Output of a DFT surrogate for known or invented materials (not calculations).

According to ML-r2SCAN+D3, amorphous Ge13Ga3S70Se14 (remark: a learned potential made the glass) has a ΔE_form of -0.08 eV/atom.

At the ML-r2SCAN meta-GGA level, Pb/Mn site exchange in tetragonal Mn2Pb in I4/mmm (charge: 0) shows a close anti-site pair energy of 1.18 eV.

At the ML-r2SCAN+rVV10 level, cubic PbTiO3(100) deposited on rhombohedral Ba3Nb2O8(01-15) (remark: this method failed a lab check) shows an interface separation energy of 1.30 J m⁻².

According to ML-r2SCAN with HSE06 band edges, a FeB4/ZnS(001) Schottky contact (remark: this method failed a lab check) has a Schottky barrier height for electrons of 1.22 eV.

At the ML-HSE06 hybrid DFT level, the (0001) trigonal CdAg2MgV2O8 surface in P-3 (from the bulk band edges) shows an ionisation energy of 6.98 eV.

At the ML-r2SCAN with HSE06 band edges level, Cl on S's site in Cu6SnWS8 in F-43m (in the growth that favours it most) (remark: further charges may be stable) shows a formation energy for EF in the middle of the band gap of 0.71 eV.

According to ML-r2SCAN+U+rVV10, rhombohedral Ti3Si2WO12 in R-3m has a shear modulus of 101 GPa.

According to ML-r2SCAN+rVV10, fcc Cu(111) deposited on cubic CdS(100), fit 2 (remark: this method failed a lab check) has an interface separation energy of 1.60 J m⁻².

At the ML-DD-RSH-CAM level, the V_As defect in orthorhombic InAsTe3 in Cmc2_1 (remark: further charges may be stable) shows an acceptor ionization energy (0/−) of 0.09 eV.

At the ML-HSE06 hybrid DFT level, Zn vacancy in Li6Zn3N4 in P3m1 (remark: further charges may be stable) shows an acceptor ionization energy (0/−) of 0.38 eV.

At the ML-HSE06 hybrid DFT level, tetragonal Sr8Sb5At in I-4 shows a predicted band gap Eg of 1.62 eV.

At the ML-r2SCAN+rVV10 level, the (001) monoclinic Al2F4 surface in P2_1/c shows a surface energy of 0.49 J m⁻².

According to ML-DFT (PBEsol), the (001) orthorhombic Fe2CoPt surface in Pmmn has a surface energy of 2.29 J m⁻².

At the ML-r2SCAN meta-GGA level, trigonal MgAl2Te4 in P-3m1 shows a bulk modulus of 22.4 GPa.

At the ML-r2SCAN meta-GGA level, melt-quenched amorphous silicon germanium boron oxide (Si0.61Ge0.23B0.16O1.92) (remark: a learned potential made the glass) shows a static dielectric constant of 4.11.

According to ML-r2SCAN+rVV10, melt-quenched amorphous Si-Ge-Sb-Se (20 at.% Ge, 17 at.% Sb and 8 at.% Se, balance Si) (remark: a learned potential made the glass) has a per-atom formation energy of 0.14 eV/atom.